Task: estimate the ML-r²SCAN+rVV10 result for melt-quenched amorphous Si0.58Ca0.42O1.35N0.15 (remark: a learned potential made the glass).
Answer: mass density (ρ) 2.8 g/cc

Task: estimate the ML-r2SCAN result for a-Fe66Hf8P26 (at.%) (remark: a learned potential made the glass).
Answer: mass density (ρ) 7.9 g/cc

Q: What does ML-r²SCAN+rVV10 give for melt-quenched amorphous (ZrO2)0.534(HfO2)0.33(La2O3)0.136 (remark: a learned potential made the glass)?
A: The mass density (ρ) is 6.8 g/cc.

Q: What does ML-r²SCAN+rVV10 give for melt-quenched amorphous P3Te55Se42 (at.%) (remark: a learned potential made the glass)?
A: The mass density (ρ) is 5.1 g/cc.

Task: estimate the ML-r²SCAN+rVV10 result for melt-quenched amorphous Ge12Te41Se47 (at.%) (remark: a learned potential made the glass).
Answer: mass density (ρ) 4.9 g/cc

Q: What does ML-r²SCAN+rVV10 give for melt-quenched amorphous Bi27In7Te66 (at.%) (remark: a learned potential made the glass)?
A: The mass density (ρ) is 6.3 g/cc.

Task: estimate the ML-r²SCAN+rVV10 result for melt-quenched amorphous Al0.67Sr0.26P0.07O0.89N0.36 (remark: a learned potential made the glass).
Answer: mass density (ρ) 3.5 g/cc

Task: estimate the ML-r²SCAN+rVV10 result for melt-quenched amorphous Ge25Sb30Te45 (at.%) (remark: a learned potential made the glass).
Answer: mass density (ρ) 5.8 g/cc